At the ML-r2SCAN level, CuWY2 (Amm2) shows a reflectivity (650 nm) of 56.2 %.
At the ML-r²SCAN+rVV10 level, B21.8Al9.3Si5.4La2.3O61.1 glass (remark: a learned potential made the glass) shows an average distance between bonded atoms of 1.668 Å.
At the ML-r2SCAN level, GaCd2Pd (F-43m) shows an ε″ (interband, 1.25 eV) of 15.8.
According to ML-r²SCAN+rVV10, Si3H4CsN7O (Cmm2) has a phonon contribution to the Helmholtz free energy (T = 50 K) of 159.1 meV atom⁻¹.
According to ML-r²SCAN + spin-orbit coupling, Y4SrSi3O13 (P63) has a spin splitting Δ_CB of 0.1 meV.
According to ML-r²SCAN+rVV10 shifted to the HSE06 gap, C13H12P2O3 (P-1) has a birefringence at 589 nm of 0.26.
At the ML-DD-RSH-CAM level, a H(i) center in Ce3Hf3GePbO16 (P4/mmm) (remark: further charges may be stable) shows a (0/+) thermodynamic transition level below the conduction band edge of 1.02 eV.
According to ML-r2SCAN, Fe3Al4CaSi5 (P4mm) has a K of 123 GPa.
At the ML-r2SCAN level, EuMnAsF (P4/nmm) (at 300 K) shows a lattice thermal conductivity at a grain size of 100 nm of 3.94 W m⁻¹ K⁻¹.
According to ML-r²SCAN+rVV10, ZrRu (110) [Pm-3m] on top of Si3Ge (112) [P-4m2] [diamond structure (110)] has a shortest distance across the interface of 2.41 Å.
According to ML-r2SCAN, Fe3Te24Ru2Rh10 (C2/m) has a phonon contribution to the Helmholtz free energy (T = 600 K) of -183 meV atom⁻¹.
According to ML-r2SCAN, Mn4TaSb2 (Cmmm) has a r.m.s. Fermi speed of 3.40 ×10⁵ m/s.
According to ML-r2SCAN, Rh3AgNi4ZnMn (P3m1) has a CIELAB lightness of 83.2.
According to ML-r2SCAN, AuAgBa2O4 (C2/m) has a r2SCAN-calculated gap in the absence of spin-orbit effects of 1.80 eV.
According to ML-r2SCAN, CaIrZn4 (Pmma) has an ε″(633 nm) of 15.7.
At the ML-r²SCAN+U level, PdCoLa3F15 (R-3) shows a mass-specific isochoric heat capacity at 298 K of 0.496 J g⁻¹ K⁻¹.